At the ML-DFT-HSE06 level, Mn3O2(BO3) [Pbam, no. 55] shows an optical dielectric constant of 4.72.
According to ML-r2SCAN+rVV10 with HSE06 band edges, an As-for-S substitution in SrS3 [Aea2, no. 41] (remark: further charges may be stable) has a (−1/0) level relative to the valence band maximum of 0.91 eV.
According to ML-DFT-r2SCAN, the a-SiO2/a-HfO2 heterostructure with a ternary oxide interlayer of 75 cation% Zr and 25 cation% U (remark: a learned potential made the glass; this method failed a lab check; the HfO2 is largely crystalline) has a Vt shift of -0.145 V.
At the ML-r2SCAN+U+rVV10 level, NaNdPdO4 [Pbcm] (remark: 4f levels left out) shows an estimated band gap of 0.93 eV.
According to ML-r2SCAN+rVV10 with HSE06 band edges, a P63/mmc Ti2AlN(0001)/P-3m1 La2O2S(01-11) stack (remark: this method failed a lab check) has an n-SBH of 0.56 eV.
According to ML-DFT-HSE06, a Zn-on-S antisite in MgZn3S4 [R3, no. 146] (remark: further charges may be stable) has a (0/+1) level relative to the valence band maximum of 2.22 eV.
At the ML-r2SCAN+rVV10 level, non-crystalline SiSrBaON (32.3 at.% Si, 5.7 at.% Sr, 2.9 at.% Ba, 31.4 at.% O and 27.8 at.% N) (remark: a learned potential made the glass) shows a material density of 3.26 g cm⁻³.
At the ML-r2SCAN with HSE06 band edges level, a F-for-O substitution in Sr4Nb2O9 [P63/m, no. 176] (remark: further charges may be stable) shows a (−1/0) level relative to the valence band maximum of 4.53 eV.
According to ML-r2SCAN+rVV10, non-crystalline B-Cr-C (32 at.% Cr and 29 at.% C, balance B, density 2.321 g/cm³) (remark: a learned potential made the glass) has an energy of formation ΔEf of 0.27 eV atom⁻¹.
At the ML-DFT-r2SCAN level, the Cs4Hg3ZnB4Te12 (010) surface [C2/c, no. 15] shows a VBM depth below vacuum of 4.50 eV.
According to ML-DFT-r2SCAN, InCdBiS4 [R32] has an estimated band gap of 1.60 eV.
At the ML-DFT-r2SCAN level, GaAl3Sb4 [P-43m] shows a bulk elastic modulus of 55 GPa.